Ni3Ge/Ga2AsP(110) by ML-r2SCAN with HSE06 band edges (remark: this method failed a lab check) → electron barrier 1.00 eV